Predictions of a model fitted to DFT.

At the ML-r²SCAN level, the (20-21) surface of Sc2TeSe (P63/mmc) shows a surface energy of 0.8 J/m2.